Machine-learning estimates, not calculations

a film of P4₂/mnm IrO₂(110) on I4/mmm WSi₂(001) was studied in ML-estimated r2SCAN+rVV10, where its work per unit area to separate the interface into two free surfaces equals 4.21 J/m2. Within ML-estimated r2SCAN+rVV10, a film of P6₃/mmc Nb₄AlC₃(0001) on I4₁/a HfGeO₄(103) (remark: this method failed a lab check: work of separation) is found to have a work per unit area to separate the interface into two free surfaces of 3.22 J/m2. a film of I4/mcm Cr₅B₃(001) on P2₁/m ZrSe₃(001) was studied in ML-estimated r2SCAN+rVV10 (remark: this method failed a lab check: work of separation), where its work per unit area to separate the interface into two free surfaces equals 3.32 J/m2. Within ML-estimated r2SCAN+rVV10, Fm-3m Al(100) on I-42d AgAlS2(110) (remark: this method failed a lab check: work of separation) is found to have a work per unit area to separate the interface into two free surfaces of 0.75 J/m2. a film of I4/mcm TiSb₂(101) on Pbcn V₂C(010) was studied in ML-estimated r2SCAN+rVV10, where its work per unit area to separate the interface into two free surfaces equals 3.09 J/m2. Pm-3m Ni3Ge(100) on Pm-3m Cu3Au(100) was studied in ML-estimated r2SCAN+rVV10, where its work per unit area to separate the interface into two free surfaces equals 4.3 J/m2. Pd(001) on PdSi(011) (MnP structure) was studied in ML-estimated r2SCAN+rVV10 (remark: this method has passed no lab check, and failed one on pairs that react), where its reversible work per unit area to separate the interface into two free surfaces equals 3.9 J/m2. Within ML-estimated r2SCAN+rVV10, C2/m Gd3BiO3(001) on Pnna GeAsSe(001) is found to have a work per unit area to separate the interface into two free surfaces of 0.55 J/m2. Within ML-estimated r2SCAN+rVV10, a film of Pm-3n Cr₃Si(100) on Fm-3m HfB₁₂(100) is found to have a work per unit area to separate the interface into two free surfaces of 4.63 J/m2. Within ML-estimated r2SCAN+rVV10, a film of Fm-3m Al(100) on I4₁/a BaWO₄(101) (remark: this method failed a lab check: work of separation) is found to have a work per unit area to separate the interface into two free surfaces of 0.53 J/m2. Within ML-estimated r2SCAN+rVV10, a film of Pm-3m YAg(111) on R-3m Al₄C₃(0001) (remark: this method failed a lab check: work of separation) is found to have a work per unit area to separate the interface into two free surfaces of 1.52 J/m2. a film of P6₃/mcm Hf₅Si₃(10-10) on Pm-3m TiRe(110) was studied in ML-estimated r2SCAN+rVV10, where its work per unit area to separate the interface into two free surfaces equals 5.34 J/m2.